Formula & Theory & Remark & E$_{form}$ [eV per atom] \\
\hline
melt-quenched amorphous Ga–Ge–Se (7 at.% Ga, 18 at.% Ge and 75 at.% Se) & ML-r2SCAN+rVV10 & a learned potential made the glass & -0.18 \\
melt-quenched amorphous Zn$_{0.65}$Si$_{0.35}$O$_x$ & ML-r2SCAN+rVV10 & a learned potential made the glass & -2.19 \\
melt-quenched amorphous Zr$_{0.44}$Ta$_{0.29}$Ti$_{0.22}$Ge$_{0.05}$O$_x$ & ML-r2SCAN+rVV10 & a learned potential made the glass & -3.29 \\
a-Co–B–C (63 at.% Co, 27 at.% B and 10 at.% C) & ML-r2SCAN & a learned potential made the glass & 0.09 \\
amorphous B40Al31Fe29 oxide & ML-r2SCAN+rVV10 & a learned potential made the glass & -2.63 \\
amorphous As59Te16Se25 & ML-r2SCAN+rVV10 & a learned potential made the glass & 0.07 \\
amorphous Ge34Sb31Te20P15 & ML-r2SCAN+rVV10 & a learned potential made the glass & 0.12 \\
amorphous C57Te36O7 at 2.699 g/cm³ & ML-r2SCAN+rVV10 & a learned potential made the glass & 0.33 \\
melt-quenched amorphous ZrTaO$_x$ (Zr:Ta = 80:20) & ML-r2SCAN+rVV10 & a learned potential made the glass & -3.53 \\
melt-quenched amorphous W-Y-O-N (cation ratio W:Y = 82:18, N/(N+O) = 0.42) & ML-r2SCAN+rVV10 & a learned potential made the glass & -1.80 \\
melt-quenched amorphous Lu-Ca-O-N (cation ratio Lu:Ca = 83:17, N/(N+O) = 0.5) & ML-r2SCAN+rVV10 & a learned potential made the glass & -2.46 \\
melt-quenched amorphous Ge$_{0.75}$Ta$_{0.25}$O$_x$ & ML-r2SCAN+rVV10 & a learned potential made the glass & -2.08 \\